Surrogate-model predictions

Compound & Functional & Remark & Interfacial work of separation [J/m²] \\
\hline
I4/mcm CoSn2(100) on R-3m Bi(0001) & ML-estimated r2SCAN+rVV10 & - & 0.67 \\
Ga(010)–Si-ended La2SiO5(010) interface & ML-estimated r2SCAN+rVV10 & this method failed a lab check: a work of adhesion's change between two substrates & 0.79 \\
Cmcm Zr3AlN(001) on I4/mmm Pt2Si(100) & ML-estimated r2SCAN+rVV10 & - & 3.62 \\
Pm-3m ErMg(111) on Fm-3m RbCl(110) & ML-estimated r2SCAN+rVV10 & this method failed a lab check: work of separation & 0.51 \\
Sc(0001)–tetragonal zirconia-type HfO2(001) interface & ML-estimated r2SCAN+rVV10 & this method failed a lab check: a work of adhesion's change between two substrates & 2.47 \\
Pm-3m SrMg(100) on P63/mmc Cr2AlC(10-10) & ML-estimated r2SCAN+rVV10 & - & 1.9 \\
Pm-3n W(100) on R-3m B6P(0001) & ML-estimated r2SCAN+rVV10 & this method failed a lab check: work of separation & 4.61 \\
F-43m BAs(110) on Fm-3m Na2Se(110) & ML-estimated r2SCAN+rVV10 & - & 0.61 \\
Zn(0001) on Co-ended CoSi(111) (FeSi structure) & ML-estimated r2SCAN+rVV10 & this method has passed no lab check, and failed one on pairs that react & 2.05 \\
Ca(001)–SnO(001) interface & ML-estimated r2SCAN+rVV10 & this method failed a lab check: a work of adhesion's change between two substrates & 0.57 \\
Pm-3m YMg(110) on P3221 SiO2(10-10) & ML-estimated r2SCAN+rVV10 & this method failed a lab check: work of separation & 3.43 \\
F-43m CdSe(110) on P-4m2 CdZnTe2(112) [zincblende (110)] & ML-estimated r2SCAN+rVV10 & - & 0.89 \\
Fm-3m NdTe(100) on I-4 ZnIn2Te4(100) & ML-estimated r2SCAN+rVV10 & this method failed a lab check: work of separation & 0.63 \\
P63/mmc TiSe(10-10) on P4/mmm NbRu(110) & ML-estimated r2SCAN+rVV10 & - & 2.74 \\
Pnma Sr2Si(010) on P3121 GaPO4(0001) & ML-estimated r2SCAN+rVV10 & - & 2.78 \\
Pm-3m TiTc(100) on Pm-3m SrTl(110) & ML-estimated r2SCAN+rVV10 & - & 2.28 \\
Pm-3m NiAl(110) on I-42d CuInSe2(110) & ML-estimated r2SCAN+rVV10 & this method failed a lab check: work of separation & 1.26 \\
I41md NbP(001) on Fm-3m GeTe(110) & ML-estimated r2SCAN+rVV10 & this method failed a lab check: work of separation & 2.7 \\
P-6m2 NbN(10-12) on F-43m InAs(100) & ML-estimated r2SCAN+rVV10 & this method failed a lab check: work of separation & 3.14 \\
P-62m Pt2Ge(10-10) on P21/m NbSe3(001) & ML-estimated r2SCAN+rVV10 & - & 1.16 \\
Fm-3m Ni(111) on I-42m Cu2ZnSiTe4(110) & ML-estimated r2SCAN+rVV10 & this method failed a lab check: work of separation & 1.23 \\
P4/mbm Nb3Si2(110) on Fd-3m Ge(110) & ML-estimated r2SCAN+rVV10 & this method failed a lab check: work of separation & 3.35 \\
I4/mmm ZrH2(101) on I4/mmm HfH2(101) & ML-estimated r2SCAN+rVV10 & - & 2.99 \\
Fm-3m Al(110) on Fm-3m SrF2(111) & ML-estimated r2SCAN+rVV10 & this method failed a lab check: work of separation & 0.44 \\